Machine-learning estimates, not calculations

At the ML-estimated r²SCAN+rVV10 level, Pmmn RuB2(110) on Pnma Sr2Sn(100) (remark: this method failed a lab check: work of separation) shows a separation work of 1.44 J/m2.
At the ML-estimated r²SCAN+rVV10 level, a film of cubic PdCu₃ (110) on orthorhombic LiB₃O₅ (100) (remark: this method failed a lab check: work of separation) shows a separation work of 0.8 J/m2.
At the ML-estimated r²SCAN+rVV10 level, a film of orthorhombic PtSi (011) on hexagonal Pd₂Ge (10-10) shows a separation work of 2.75 J/m2.
According to ML-estimated r²SCAN+rVV10, a film of cubic ScAs (100) on orthorhombic AgCuS (010) (remark: this method failed a lab check: work of separation) has a separation work of 1.06 J/m2.
At the ML-estimated r²SCAN+rVV10 level, P21/c MoO2(100) on R-3m Bi3Se4(0001) shows a separation work of 0.71 J/m2.
According to ML-estimated r²SCAN+rVV10, Pm-3m NbO(100) on F-43m CdTe(100) (remark: this method failed a lab check: work of separation) has a separation work of 1.67 J/m2.
At the ML-estimated r²SCAN+rVV10 level, a film of hexagonal Zr₅Al₃C (10-11) on orthorhombic CsO (011) (remark: this method failed a lab check: work of separation) shows a separation work of 0.81 J/m2.
According to ML-estimated r²SCAN+rVV10, a film of tetragonal Nb₄O₅ (100) on tetragonal W₅Si₃ (100) has a separation work of 2.66 J/m2.
According to ML-estimated r²SCAN+rVV10, a film of tetragonal CoGa₃ (001) on tetragonal Ba₂ZrO₄ (001) (remark: this method failed a lab check: work of separation) has a separation work of 1.3 J/m2.
At the ML-estimated r²SCAN+rVV10 level, a film of hexagonal LaCu₂ (0001) on rhombohedral YOF (0001) (remark: this method failed a lab check: work of separation) shows a separation work of 0.65 J/m2.
At the ML-estimated r²SCAN+rVV10 level, a film of trigonal Ni₂In₃ (0001) on cubic Co₂FeAl (111) shows a separation work of 2.94 J/m2.
According to ML-estimated r²SCAN+rVV10, a film of monoclinic HgCdO₂ (010) on cubic InSb (110) has a separation work of 0.85 J/m2.
According to ML-estimated r²SCAN+rVV10, a film of cubic FeRh (100) on orthorhombic V₃B₄ (001) has a separation work of 6.86 J/m2.
At the ML-estimated r²SCAN+rVV10 level, a film of hexagonal Mo₂GaC (0001) on rhombohedral CaSnF₆ (11-20) (remark: this method failed a lab check: work of separation) shows a separation work of 1.93 J/m2.
At the ML-estimated r²SCAN+rVV10 level, Hf (0001) deposited on C-terminated Ti₃AlC (111) (antiperovskite type) (remark: this method has passed no lab check, and failed one on pairs that react) shows an ideal work of separation (W_sep) of 4.7 J/m2.
According to ML-estimated r²SCAN+rVV10, a film of cubic ThGe (100) on cubic PbSe (100) (remark: this method failed a lab check: work of separation) has a separation work of 1.55 J/m2.
According to ML-estimated r²SCAN+rVV10, a film of tetragonal MnAl (001) on rhombohedral AgScO₂ (01-12) (remark: this method failed a lab check: work of separation) has a separation work of 2 J/m2.
According to ML-estimated r²SCAN+rVV10, Cr(110) on NiSi2(111) (fluorite structure) (remark: this method has passed no lab check, and failed one on pairs that react) has an ideal work of separation (W_sep) of 3.53 J/m2.
At the ML-estimated r²SCAN+rVV10 level, Pt₃Sn (111) deposited on ReB₂ (10−10) (rhenium diboride type) (remark: this method has passed no lab check, and failed one on pairs that react) shows an ideal work of separation (W_sep) of 4.04 J/m2.
At the ML-estimated r²SCAN+rVV10 level, a film of cubic BeTe (110) on orthorhombic BaAu₂P₄ (001) shows a separation work of 0.55 J/m2.
At the ML-estimated r²SCAN+rVV10 level, a film of orthorhombic TiGe₂ (001) on cubic RuAl (100) shows a separation work of 5.15 J/m2.
At the ML-estimated r²SCAN+rVV10 level, R-3m Sr2NBr(0001) on Pnnm FeAs2(010) shows a separation work of 0.39 J/m2.
According to ML-estimated r²SCAN+rVV10, a film of cubic BaMoO₃ (110) on cubic Sc₃InN (100) has a separation work of 2.17 J/m2.
At the ML-estimated r²SCAN+rVV10 level, P63/mmc Hf2S(0001) on P63/mmc Tm(10-10) shows a separation work of 3.38 J/m2.